Surrogate-model predictions for materials that may not exist

According to ML-r²SCAN, hexagonal Y3IrPd2Sn3 [P-62m, #189] has an rms band velocity at the Fermi level of 4.80 ×10⁵ m/s.
According to ML-r²SCAN, orthorhombic Sc6PtAl5 [Cmmm, #65] has an rms band velocity at the Fermi level of 3.20 ×10⁵ m/s.
According to ML-r²SCAN, orthorhombic ordered Ba0.5Sr0.5Cr12B6 [Pna2_1, #33] has an rms band velocity at the Fermi level of 1.36 ×10⁵ m/s.
At the ML-r²SCAN level, hexagonal Hf6PdIn2 [P-62m, #189] shows an rms band velocity at the Fermi level of 3.88 ×10⁵ m/s.
According to ML-r²SCAN+rVV10, rhombohedral Y6Tm5FeSb5 [R3m, #160] has an rms band velocity at the Fermi level of 2.42 ×10⁵ m/s.
According to ML-r²SCAN, triclinic Mn4Si [P-1, #2] has an rms band velocity at the Fermi level of 1.76 ×10⁵ m/s.
At the ML-r²SCAN level, cubic SrCu4F12 [Im-3, #204] shows an rms band velocity at the Fermi level of 3.83 ×10⁵ m/s.
At the ML-r²SCAN level, tetragonal YCu4Si3 [P4/mmm, #123] shows an rms band velocity at the Fermi level of 8.0 ×10⁵ m/s.
According to ML-r²SCAN, La2Y9SnRh3 [P-421m] has an rms band velocity at the Fermi level of 1.64 ×10⁵ m/s.
At the ML-r²SCAN level, tetragonal CaScSn [P4/nmm, #129] shows an rms band velocity at the Fermi level of 2.50 ×10⁵ m/s.
According to ML-r²SCAN, orthorhombic VMo [Cmme, #67] has an rms band velocity at the Fermi level of 6.24 ×10⁵ m/s.
According to ML-r²SCAN+rVV10, monoclinic ordered Ba0.5Ca1.5Ni [C2/m, #12] has an rms band velocity at the Fermi level of 2.77 ×10⁵ m/s.